We used a machine-learned model to estimate what the named method would give for every value below; these are not calculations or measurements. Some random noise has been added.

Note that the ML-predicted r2SCAN meta-GGA bulk-to-interface segregation energy for the W_i defect located at the Ge (100)/CaSi boundary (remark: an idealized interface) is -2.1 eV.
Result for the Si4V complex in diamond-cubic Ge (No. 227) with one Co atom in an interstitial position attached, ML-predicted HSE06 hybrid DFT level, interstitial trapping energy (energy before capture minus energy after, neutral charge states throughout): about 4.0 eV.
The ML-predicted r²SCAN+rVV10 functional places the relaxed film-substrate work of separation for the Sb (0001)/B-terminated ZrB₂ (0001) stack with O at a coverage of 0.43 ML between the layers (remark: this method has passed no lab check, and failed one on pairs that react) at about 1.13 J/m².
For the S-Zr pair (S_Ge–Zrᵢ) in α-germanium, the ML-predicted HSE06 hybrid DFT association energy (positive means attraction) for neutral pair from neutral constituents is 2.3 eV.
The short answer is that the ML-predicted r2SCAN meta-GGA segregation energy per dopant atom for Cl at an interstitial site at the boundary between SiGe (100) and a film of Mo₂C (remark: an idealized interface) is about -2.8 eV.
If ML-predicted HSE06 hybrid DFT is used for a pair made of an interstitial Nb atom and substitutional Li in diamond cubic silicon (Fd-3m), the resulting E_b (> 0 is attractive) for neutral defects is about 2.45 eV.
Modelling Co at an interstitial site at the interface that Si (110) forms with ZrW₂ (relaxed from COD 1540828) (remark: an idealized interface) with ML-predicted r2SCAN meta-GGA, one finds that the segregation energy (best interface site versus semiconductor bulk, negative values favour pile-up) is about -2.30 eV.
According to ML-predicted r2SCAN meta-GGA, the separation energy per unit area (after relaxation, impurity kept on the side that minimizes the energy) for Cu₃Au (111) on Ni₂Si (101) with F at an areal density of 7.4 nm^-2 between them (remark: not checked against measurements) equals 0.7 J/m².
At the ML-predicted HSE06 hybrid DFT level, the total binding energy (fully separated minus clustered, neutral charge states throughout) for a vacant site bordered by one In and three Se in substitutional positions in diamond-cubic Ge (Fd-3m) is 7.0 eV.
System: the Zn interstitial at the interface of Ni₂In₃ on Si (100) (remark: an idealized interface); functional: ML-predicted r2SCAN meta-GGA; interface segregation energy: about -2.2 eV.
The entry for Si_{S}-Ag_{i} in 2H-tungsten(IV) sulfide (P6_3/mmc) records the ML-predicted HSE06 hybrid DFT complex binding energy (energy released on pairing) for neutral defects as 1.40 eV.
